* Y2O(RuO3)2 (C2/c): ML-r²SCAN bandgap (r2SCAN, SOC not included) 0.39 eV
* Hg2TeI2 (P213): ML-r2SCAN+rVV10 shifted to the HSE06 gap Abbe no. 6.3
* Sc3Ir2Ge3 (P63/mcm): ML-r²SCAN absorptive part ε_2 of the complex permittivity for 633 nm light 16.3
* ReIr6Sn (P-6m2): ML-r²SCAN interband imaginary permittivity ε″ at 5 eV 11.5